At the ML-r²SCAN level, CuLa4Li3O4Te4 (space group #111) shows a distance to the next valence band of 0.000 eV.
According to ML-r²SCAN, Y2Pd2N4P (space group I4/mmm) has an interband ε2 (3 eV) of 6.91.
At the ML-r²SCAN level, CrHfSi2 (space group #63) shows a lead of parallel spins over the best other order of -52 meV per magnetic atom.
At the ML-r2SCAN+rVV10 level, Ga3Si4Sb3 (space group #7) shows a volume of 24.9 Å³/atom.